Surrogate-model predictions

compound & method & remark & result \\
\hline
tetragonal PdHg(101)/cubic InSb(100) stack & ML-predicted r2SCAN+rVV10 & this method failed a lab check: work of separation & work of interfacial separation 1.1 J/m^2 \\
cubic ScPd$_{3}$(110)/tetragonal BaCu$_{2}$O$_{2}$(001) stack & ML-predicted r2SCAN+rVV10 & this method failed a lab check: work of separation & work of interfacial separation 2.4 J/m^2 \\
tetragonal TaO$_{2}$(100)/hexagonal Ru(0001) stack & ML-predicted r2SCAN+rVV10 & - & work of interfacial separation 2.1 J/m^2 \\
P4/mmm FePd(001) on Fm-3m Al(111) & ML-predicted r2SCAN+rVV10 & - & work of interfacial separation 3.7 J/m^2 \\
Sc(0001) coating on Ti$_{2}$N(110) & ML-predicted r2SCAN+rVV10 & this method has passed no lab check, and failed one on pairs that react & work of separation (WoS) 2.8 J/m^2 \\
rhombohedral Ni$_{3}$C(01-12)/orthorhombic YAlO$_{3}$(110) stack & ML-predicted r2SCAN+rVV10 & this method failed a lab check: work of separation & work of interfacial separation 1.8 J/m^2 \\
cubic HoMg(100)/cubic Au(111) stack & ML-predicted r2SCAN+rVV10 & - & work of interfacial separation 3.3 J/m^2 \\
trigonal NiTe$_{2}$(0001)/orthorhombic GdAlO$_{3}$(110) stack & ML-predicted r2SCAN+rVV10 & this method failed a lab check: work of separation & work of interfacial separation 0.4 J/m^2 \\